Estimates, from a fitted model

# ML-estimated highest phonon frequency [meV]; ML-estimated Debye temperature Θ_D [K]; ML-estimated shear modulus μ [GPa]
tetragonal K2As3O8 (P4bm, No. 100): 119, 350, 25.5
Tb2NF3: 64.3, 385, 65
F5Mg2O8Si2Y3: 117, 556, 65
K2ZnSO2: 88.7, 300, 17.9
Sm6Re2Ag2O17: 98.7, 346, 57
CeSb5O12: 99.0, 401, 58
Ca3Ge4: 32.1, 316, 31.6
SrRuS3: 47.2, 294, 32.3
Mn2PtIr2: 30.8, 336, 118
Ba2CuMoO6: 98.9, 360, 56
RbRhC2: 232, 217, 17.8
Ba3Gd2TeO9: 88.2, 394, 66
HoZn2C2: 79.9, 437, 82
Cu0.4Ag0.6I: 17.2, 124, 8.8
BaLu2O4: 75.9, 359, 67
Y6Ga8O21: 90.3, 572, 87
MnLiH2N3O7: 273, 311, 12.7
cubic CaGa3 (Pm-3m, No. 221): 28.2, 305, 33.9
Cd2Ga2S5: 53.4, 248, 21.0
AuI3: 22.7, 104, 6.9
H8PdPb9C4O17: 336, 193, 13.4
Ca0.7CuO2Sr0.3: 75.5, 435, 60
Rb4BaTe3O12: 96.7, 287, 25.9
thallium hexafluorogermanate: 72.1, 156, 9.4
LaF2: 41.9, 312, 32.9
terbium(III) selenide: 26.2, 239, 34.3
Mg2As1.75P0.25O7: 135, 542, 54
Sr(HO)2: 489, 337, 19.6
Cs3Gd2Ni3F15: 67.1, 279, 24.4
K0.75Rb0.25NiF3: 59.8, 436, 39.1
Rb7TaAs4: 33.3, 134, 7.2
Ru0.69Cr0.31As2: 41.0, 387, 86